In place of calculations or measurements, all entries below give a machine-learned model's estimate of what the named method would yield. Some random noise has been added.

In the ML-estimated r2SCAN description of Cu(111) on IrO2(101) (rutile structure) with S at a dose of 1.0e15 cm^-2 trapped beneath the film (remark: not checked against measurements), the interfacial work of separation is 1.1 J/m2.
Evaluating the interfacial dopant segregation energy for the Ni3Ge/Si(001) interface with an extra H atom between lattice sites (remark: an idealized interface) with ML-estimated r2SCAN gives about -1.31 eV.
For N on the Ge sublattice placed at the Ru2Si (Co2Si type)-on-Ge(111) interface (remark: an idealized interface), ML-estimated r2SCAN gives the segregation energy (energy change on moving the dopant from inside the semiconductor to its most stable interface site) as -2.2 eV.
Note on an interface holding S impurities at 1.3e15 cm⁻² between Pt(111) and Al2O3(0001) (corundum structure) (remark: this method failed a lab check: a work of adhesion's change between two substrates): work of adhesion (energy per area to part the interface into relaxed surfaces, leaving the impurity where the energy is lower) with ML-estimated r2SCAN+rVV10 is about 0.5 J/m2.
What does ML-estimated r2SCAN give for the interface segregation energy (referenced to the dopant inside the semiconductor, negative if the best interface site attracts it) of the Bi-on-Ge substitution where Ti5Ge3 meets Ge(001) (remark: an idealized interface)? -1.38 eV.
In this work, the pairing energy (isolated neutral defects minus neutral pair, positive if bound) for Mg substituting for B directly beside an extra Sc atom between lattice sites in bulk hexagonal BN at the ML-estimated HSE06 level is 6.8 eV.
For reference, the ML-estimated r2SCAN+rVV10 relaxed interfacial work of separation for NiAl(110) on rhombohedral oxyfluoride-type YOF(0001) with C at 0.12 monolayer coverage where the two meet (remark: this method failed a lab check: a work of adhesion's change between two substrates) is 0.40 J/m2.
For the segregation energy (dopant energy at the best interface site minus that inside the semiconductor) of an interface between Cd and Si(001) containing interstitial Cr (remark: an idealized interface), ML-estimated r2SCAN yields -0.5 eV.
